| Compound | Symmetry | Method | Hole effective mass mh* in the (001) plane [m0] |
|---|---|---|---|
| Ba3Ca2SeO9 | P-42m | ML-r²SCAN | 2.41 |
| Li2TlSbBr6 | R-3 | ML-r2SCAN+rVV10 | 0.71 |
| CaB2S4 | R-3c | ML-r2SCAN+rVV10 | 1.26 |
| Ca7In4WO16 | P4_2/mcm | ML-r²SCAN | 1.24 |
| Li2Ca3Zn2P4 | P-3m1 | ML-r2SCAN+rVV10 | 0.32 |
| Ca5Ta4O15 | P-3c1 | ML-r²SCAN | 4.4 |
| Sr8CoNb6O24 | P-3m1 | ML-r2SCAN+U | 3.4 |
| YAgOSe | P-3 | ML-r²SCAN | 0.80 |
| Sr2NAt | R-3m | ML-r2SCAN+rVV10 | 6.6 |
| Ba3CoSb2O9 | P63mc | ML-r2SCAN+U | 6.7 |
| Sr6YAl(BO3)6 | R-3 | ML-r²SCAN | 16.4 |
| YPaCl6 | R-3 | ML-r2SCAN+rVV10 | 22.2 |
| Tl2ZnGeS4 | I-42m | ML-r2SCAN+rVV10 | 0.46 |
| Ag2Zr(AsO4)2 | P-3 | ML-r²SCAN | 9.1 |
| Ba2CuIrO6 | I4/mmm | ML-r²SCAN | 2.62 |
| Sc2GaF9 | P-3m1 | ML-r²SCAN | 4.9 |